Estimated by a model fitted to DFT

## diamond cubic Si [Fd-3m], Cu on Si's site next to interstitial Na
ML-estimated hybrid DFT (HSE06) results
remark: shallow levels aren't counted
(0/+) CTL above the VBM: 0.11 eV

## B4 zinc(II) oxide, P–Zn complex (P_O–Znᵢ)
ML-estimated hybrid DFT (HSE06) results
binding energy (isolated defects minus complex) for neutral defects: 2.82 eV

## rhombohedral LaAlO3 [R-3c], Sn on La's site next to W on La's site
ML-hybrid DFT (HSE06) results
remark: shallow levels aren't counted
(-/0) CTL above the VBM: 4.19 eV

## AlN [P63mc], P migration by the interstitial mechanism, wurtzite, charge +1
ML-DFT (r2SCAN) results
migration barrier: 1.16 eV